Surrogate-model predictions

crystal  space group  system  method  remark  result
alpha-quartz SiO2  P3_221  complex formed by N on the O site and Zn on the Si site (N_O–Zn_Si)  surrogate HSE06  -  E_bind (energy released on pairing) for (N_O–Zn_Si)^{×} formed from N_O^{×} + Zn_Si^{×} 2.73 eV
hafnon (HfSiO4)  -  complex formed by Zn on the Si site and an interstitial Be atom (Zn_Si–Be_i)  ML-predicted HSE06  shallow levels aren't counted  transition level ε(0/2−) measured from the VBM 6 eV
4H-SiC  P63mc  Ni on Si's site next to interstitial Co  estimated HSE06  -  E_bind (energy released on pairing) for (Ni_Si–Co_i)′ formed from Ni_Si′′ + Co_i^{•} 1.83 eV
HfZrO4  Pc  Ge on Zr's site next to W on Hf's site, an ordered alloy  ML-predicted HSE06  -  E_bind (energy released on pairing) for neutral pair from neutral constituents 0.14 eV
monoclinic ZrO2  P21/c  Cl on O's site next to Sn on Zr's site  ML-HSE06  -  E_bind (energy released on pairing) for Fermi level at the host's own trapped hole's level 0.14 eV
m-HfO2  -  complex formed by Ba on the Hf site and Se on the O site (Ba_Hf–Se_O)  surrogate HSE06  -  E_bind (energy released on pairing) for E_F at the CBM 0.58 eV
θ-Al2O3  C2/m  migration of the Lu interstitial, q = +3  ML-r2SCAN  -  migration barrier 1.55 eV
wurtzite GaN  P63mc  Be on Ga's site next to interstitial N  ML-estimated HSE06  -  E_bind (energy released on pairing) for (Be_Ga–N_i)′ formed from Be_Ga′ + N_i^{×} 0.94 eV